Estimates for ideal, clean interfaces

P3121 IrGe4(0001) on Fm-3m LaMg3(111)
functional: ML-predicted r2SCAN+rVV10
work of separation: 2.83 J/m²

Ce(111) on B-ended HfB2(0001) (aluminium diboride structure)
functional: ML-predicted r2SCAN+rVV10
remark: this method has passed no lab check, and failed one on pairs that react
work of separation: 5.69 J/m²

NiFe₂O₄ (100) [spinel (110)]/LaLuO₃ (100) interface
functional: ML-predicted r2SCAN+rVV10
work of separation: 2.94 J/m²

Os (0001)/Mo₃Ga (110) interface
functional: ML-predicted r2SCAN+rVV10
work of separation: 5.4 J/m²

Ru₂Si (010)/DyH₂ (110) interface
functional: ML-predicted r2SCAN+rVV10
work of separation: 2.64 J/m²

MoSi₂ (101)/Y₅Si₃ (101̄0) interface
functional: ML-predicted r2SCAN+rVV10
work of separation: 3.44 J/m²

Fm-3m Cs2TeBr6(111) on P-3m1 HfSe2(0001)
functional: ML-predicted r2SCAN+rVV10
work of separation: 0.24 J/m²

P-3m1 Ta2C(01-11) on P63mc ZnO(10-10)
functional: ML-predicted r2SCAN+rVV10
remark: this method failed a lab check: work of separation
work of separation: 2.52 J/m²